Machine-learning estimates, not calculations

hexagonal Nb3Se4 (10-10)/orthorhombic FeSe2 (010) stack by ML-estimated r²SCAN+rVV10 (remark: this method failed a lab check: work of separation) -> work of separation 1.08 J/m²
cubic Ta3Al2C (100)/cubic SnTe (100) stack by ML-estimated r²SCAN+rVV10 (remark: this method failed a lab check: work of separation) -> work of separation 1.94 J/m²
Fm-3m Co2MnSn(100) on P63/mmc Cr2AlC(10-10) by ML-estimated r²SCAN+rVV10 -> work of separation 3.36 J/m²
D022 NbGa3 (101)/orthorhombic PtSi (011) stack by ML-estimated r²SCAN+rVV10 -> work of separation 2.5 J/m²
CrB-type NiB (111)/cubic Li2S (111) stack by ML-estimated r²SCAN+rVV10 (remark: this method failed a lab check: work of separation) -> work of separation 0.58 J/m²
cubic SrMg (100)/cubic Rb2Se (111) stack by ML-estimated r²SCAN+rVV10 (remark: this method failed a lab check: work of separation) -> work of separation 0.55 J/m²
tetragonal TaP (001)/hexagonal NbAu2 (11-20) stack by ML-estimated r²SCAN+rVV10 -> work of separation 4.58 J/m²
rhombohedral Sb (0001)/cubic Pd3Sn (111) stack by ML-estimated r²SCAN+rVV10 -> work of separation 1.29 J/m²
CsCl-type LiTl (110)/monoclinic MgV2O6 (001) stack by ML-estimated r²SCAN+rVV10 (remark: this method failed a lab check: work of separation) -> work of separation 0.85 J/m²
cubic TiRu (110)/cubic MgPd (111) stack by ML-estimated r²SCAN+rVV10 -> work of separation 3.38 J/m²
film of Pb (001) on SiO2 (100) (rutile structure) by ML-estimated r²SCAN+rVV10 (remark: this method failed a lab check: a work of adhesion's change between two substrates) -> work of separation 0.35 J/m²
cubic SrS (100)/PbFCl-type NdSF (001) stack by ML-estimated r²SCAN+rVV10 -> work of separation 0.43 J/m²
Cmcm YGe3(010) on Fm-3m Co(111) by ML-estimated r²SCAN+rVV10 -> work of separation 3.64 J/m²
film of Os (0001) on TaN-terminated TaN (11−21) (ε-TaN structure) by ML-estimated r²SCAN+rVV10 (remark: this method has passed no lab check, and failed one on pairs that react) -> work of separation 3.65 J/m²
tetragonal TiH2 (101)/hexagonal LiO (10-12) stack by ML-estimated r²SCAN+rVV10 (remark: this method failed a lab check: work of separation) -> work of separation 3.46 J/m²
tetragonal Ni3P (101)/rhombohedral Bi (01-12) stack by ML-estimated r²SCAN+rVV10 -> work of separation 1.76 J/m²